Estimates, from a fitted model

Columns: ML-estimated rigidity modulus [GPa]; ML-estimated thermal conductivity [W/(cm K)]; ML-estimated Debye temperature [K]
AlCrCoCu is 72, 0.19, 410
SnIr2 is 80, 0.09, 250
LaNi1.67Fe3.33 is 38.1, 0.12, 290
Pt3Ti9Ga is 53, 0.067, 330
Ba2Mn2CoAs2O2 is 41.0, 0.022, 270
MgSn2Ir4S11 is 42.5, 0.048, 280
K3NaCrTeO8 is 20.2, 0.016, 330
CsTl5O8 is 30.9, 0.022, 230
MnCF5 is 14.4, 0.018, 290
Te2SeO7 is 19.9, 0.018, 250
PC (#225) is 139, 1.2, 800
Ca2TeO is 25.9, 0.039, 260
V2Ru is 110, 0.50, 490
V2Ti2Pb4O13 is 28.8, 0.013, 270
Pr2SrAl2O7 is 106, 0.038, 570
Si8Ni3Zn is 62, 0.40, 520